{"formula": "Ba2 O5 Sr3", "sg": "P3̄m1", "xc": "ML-DFT-HSE06", "predicted band gap [eV]": 4.02}
{"formula": "Ga1 Ni1 O6 Sr2", "sg": "P4/mmm", "xc": "ML-DFT-HSE06", "predicted band gap [eV]": 0.00}
{"formula": "Dy4 K3 O8 Rb1", "sg": "P2₁", "xc": "ML-DFT-HSE06", "remark": "4f levels left out", "predicted band gap [eV]": 5.08}
{"formula": "C₂H₁₀GaN", "sg": "C2/c", "xc": "ML-DFT-HSE06", "predicted band gap [eV]": 6.53}
{"formula": "As1 Pd1 Zr4", "sg": "P4/mcc", "xc": "ML-DFT-HSE06", "predicted band gap [eV]": 0.00}
{"formula": "Al2C4As2N2H16S7", "sg": "C2/c", "xc": "ML-DFT-HSE06", "predicted band gap [eV]": 3.75}
{"formula": "MgPdSe2", "sg": "P42/mmc", "xc": "ML-DD-r2SCANH with spin-orbit coupling", "predicted band gap [eV]": 1.39}
{"formula": "Ge1 K1 Na1 O5 Si1", "sg": "P2₁", "xc": "ML-DD-RSH-CAM with spin-orbit coupling", "predicted band gap [eV]": 8.59}
{"formula": "Al1 As1 In2 Se3", "sg": "Cm", "xc": "ML-DFT-HSE06", "predicted band gap [eV]": 1.25}
{"formula": "Bi3 Br21 Ca11 Hf2", "sg": "Pmmm", "xc": "ML-DD-RSH-CAM with spin-orbit coupling", "predicted band gap [eV]": 1.87}
{"formula": "Cs2 F5 La1", "sg": "Pnma", "xc": "ML-PBE0", "predicted band gap [eV]": 9.36}
{"formula": "As1 Ca1 N1 Sr2", "sg": "P4/mmm", "xc": "ML-DFT-HSE06", "predicted band gap [eV]": 0.81}